compound & symmetry & case & theory & remark & result \\
\hline
W2TeSe3 & R3m & - & ML-r2SCAN+rVV10 & - & hole eff. mass 0.86 m₀ \\
La$_{2}$SnO$_{4}$ & P2$_{1}$/c & O–Sn antisite pair, charge: 0 & ML-r²SCAN & - & close anti-site pair energy 4.49 eV \\
LiGeSbSe$_{3}$ & Pmn2$_{1}$ & - & ML-r2SCAN+rVV10 & without LO-TO splitting & highest phonon wavenumber at q = 0 (without LO–TO splitting) 281 1/cm \\
K$_{3}$BiZn$_{2}$O$_{6}$ & C2/m & - & ML-r²SCAN & - & electron band mass 0.44 m₀ \\
melt-quenched amorphous Se$_{48}$S$_{52}$ & - & - & ML-r2SCAN with HSE06's shift & a learned potential made the glass; this method failed a lab check & estimated optical gap E$_{opt}$ from Tauc extrapolation 1.88 eV \\
Sc$_{4}$GaSn & P4/mcc & - & ML-r²SCAN & - & plasma energy 2.31 eV \\
PtSbP & P2$_{1}$/c & missing Pt atom & ML-HSE06 & further charges may be stable & transition level ε(0/1-) measured from the VBM 0.26 eV \\
BaSi$_{7}$N$_{10}$ & P1 & (100) facet & ML-r²SCAN & - & IP 5.44 eV \\
a-Hf$_{68}$Ta$_{32}$ & - & - & ML-r²SCAN & a learned potential made the glass; the modulus is about 15% above a fully relaxed glass's & Young's modulus (Y) 95 GPa \\
two-layer TaMn$_{2}$S$_{2}$ & - & - & ML-r2SCAN+rVV10 & this method failed a lab check & separation work 0.385 J m⁻² \\
I4/mmm WSi2(001) on P41212 SiO2(001) & - & - & ML-r2SCAN+rVV10 with HSE06 band edges & this method failed a lab check & Schottky barrier height for electrons 3.28 eV \\
Na$_{3}$NbSe$_{4}$ & P$\bar{4}$2$_{1}$c & (101) facet & ML-r2SCAN+rVV10 & - & IP 4.73 eV \\
KBaP & P4/nmm & - & ML-r2SCAN+rVV10 & - & incompressibility 22.9 GPa \\
CsAl2Bi2 & C2/m & Bi and Al on each other's sites, charge: 0 & ML-r2SCAN+rVV10 & - & close anti-site pair energy 1.26 eV \\
Fm-3m Cu(100) on P4/mmm TaRu(101), fit 4 & - & - & ML-r2SCAN+rVV10 & this method failed a lab check & interface separation energy 3.81 J m⁻² \\
melt-quenched amorphous (HfO$_{2}$)$_{0.592}$(Nb$_{2}$O$_{5}$)$_{0.169}$(Al$_{2}$O$_{3}$)$_{0.155}$(Ta$_{2}$O$_{5}$)$_{0.085}$ & - & - & ML-r²SCAN & a learned potential made the glass & zero-frequency dielectric constant 17.3 \\